Estimates, from a fitted model

compound | ML-estimated forbidden gap [eV]
VHO₂ 1.5
LaIn₃AsP₃ 0.9
Ba₃Zn₆Te₃As₈ 0.68
PbZr₀.₂₅Hf₀.₇₅O₃ 3.6
HgBrH 3.7
GaSb₀.₂₆As₀.₇₄ 0.9
Rb2HfCu3F12 3.8
Rb4NdCrCd2O7 2.3